Provenance: each value below was estimated by a machine-learned model emulating the named method, and none was calculated or measured. Some random noise has been added.

Turning to Os (0001) bonded to wurtzite-structured ZnO (10-10) with 9.9e14 hydrogen atoms per square centimetre in between (remark: this method failed a lab check: a work of adhesion's change between two substrates), the surrogate r2SCAN+rVV10 relaxed work of separation amounts to 1.2 J m⁻².
With exchange and correlation described by surrogate HSE, the binding energy (positive if they attract) (between neutral defects) for the ruthenium–nickel complex (Ru_{i}–Ni_{Si}) in zincblende Si0.5Ge0.5 (ordered mixed crystal) is about 1.9 eV.
Entry for the Al-Nb pair (Al_Si–Nbᵢ) in Si: surrogate HSE binding energy (positive means attraction) for neutral defects = 1.44 eV.
The surrogate r²SCAN data give the dopant segregation energy for the Au_i defect located at the Si (001)/a-Hf2La2O7 boundary (remark: an idealized interface; a learned potential made the glass) as about -1.92 eV.
Result for a dopant-vacancy complex of composition N2Mg2V in diamond cubic Si (Fd-3m), surrogate HSE level, total binding energy (energy released on assembling the neutral cluster from isolated neutral defects): about 6.8 eV.
For a system consisting of the C_i defect located at the Si (001)/W boundary (remark: an idealized interface), the surrogate r²SCAN minimum segregation energy (interface minus semiconductor interior, at the most favourable site) is -3.15 eV.
Turning to a film of Ni (111) on fluorite-structured BaF2 (111) with 12.2 atoms of carbon per square nanometre at the interface (remark: this method failed a lab check: a work of adhesion's change between two substrates), the surrogate r2SCAN+rVV10 relaxed work of separation (cost per unit area of detaching the film, with the impurity on the more favourable face) amounts to 0.5 J m⁻².
For the Co (0001)-on-fluorite-structured CaF2 (111) interface carrying 11.8 atoms/nm² of boron (remark: not checked against measurements), the relaxed interfacial work of separation at the surrogate r²SCAN level of theory is about 0.54 J m⁻².
In the case of a vacancy of As next to interstitial vanadium in zinc-blende GaAs (F-43m), the binding energy of the complex for neutral defects (isolated defects minus complex) from surrogate HSE is 2.5 eV.
For an aluminum–bromine defect pair (Al_i–Br_N) in h-boron nitride (P63/mmc), the binding energy (positive if they attract) (between neutral defects) at the surrogate HSE level of theory is 2.69 eV.
